These calculated values have been blurred a little, so none is exact

Compound; Symmetry; Case; Method; Remark; Result
α-quartz SiO2; -; substitutional C on the O site next to one S atom in place of a host O atom; approximate HSE06; C_O–S_O(-1) has rearranged away from the named sites; binding energy associated with C_O(-1) + S_O(0) → C_O–S_O(-1) 1.21 eV
bixbyite In2O3; -; first-neighbour pair formed by a vacant In site and Zn at a site normally held by In; approximate HSE06; -; binding energy (positive if they attract) (Zn_In(-1) + v_In(0) → Zn_In–v_In(-1)) 0.68 eV
hexagonal La2O3; -; nearest-neighbor pair of a Ge_La substitution and a Ge_La substitution; approximate HSE06; -; stabilization energy of the pair in Ge_La(-1) + Ge_La(+1) → Ge_La–Ge_La(0) 0.48 eV
zircon, ZrSiO4; -; nearest-neighbor pair of interstitial H and P in place of one Si atom; approximate HSE06; -; binding energy of the pair in charge state -2 0.14 eV
monoclinic ZrO2; -; Al on the Zr sublattice adjacent to substitutional F on the O site; approximate HSE06; -; binding energy (positive if they attract) (Al_Zr(0) + F_O(+1) → Al_Zr–F_O(+1)) 0.58 eV
HfZrO4; Pc; nearest-neighbour pair of the Sr-on-Hf substitution and substitutional N on the O site, an ordered alloy; approximate HSE06; -; binding energy for N_O(+3) + Sr_Hf(-2) → N_O–Sr_Hf(+1) 1.52 eV
β-Ga2O3; -; Li on Ga's site next to Li on Ga's site; approximate HSE06; -; binding energy, neutral complex from neutral partners 2.11 eV
monoclinic HfO2; -; interstitial Cu and one La atom in place of a host Hf atom side by side; approximate HSE06; -; neutral-state association energy 4.87 eV
wurtzite GaN; -; Li substituting for Ga beside Be on the Ga site; approximate HSE06; the host may rearrange around Be_Ga–Li_Ga(0); binding energy (positive if they attract) (between neutral defects) 0.73 eV
wurtzite AlN; P63mc; Sc on Al's site next to a vacancy of Al; approximate HSE06; "Sc_Al–v_Al can rearrange into a lower defect; v_Al can rearrange into a lower defect"; binding energy when E_F lies at the conduction band's bottom 0.69 eV
wurtzite ZnO; -; vacant Zn site adjacent to a vacancy left by a missing O atom; approximate HSE06; -; binding energy (positive if they attract) (v_O(+2) + v_Zn(-2) → v_O–v_Zn(0)) 2.42 eV
cubic BN; -; C at a site normally held by N immediately neighbouring Mg at a site normally held by B; approximate HSE06; -; equilibrium binding energy at mid-gap -1.22 eV
α-SnO; P4/nmm; interstitial H next to interstitial H; approximate HSE06; -; binding energy for E_F pinned at the valence band's top -0.26 eV
zinc-blende CdTe; -; complex of a Na atom occupying a Cd site and a vacancy on the Cd site; approximate HSE06; -; binding energy (positive if they attract) (between neutral defects) 0.65 eV
zinc-blende GaAs; -; As on Ga's site next to C on As's site; approximate HSE06; -; binding energy (positive if they attract) (As_Ga(+1) + C_As(-1) → As_Ga–C_As(0)) 0.63 eV
β-Si3N4; -; Ge_Si-Ti_Si complex; approximate HSE06; -; binding energy associated with Ge_Si(0) + Ti_Si(0) → Ge_Si–Ti_Si(0) -0.28 eV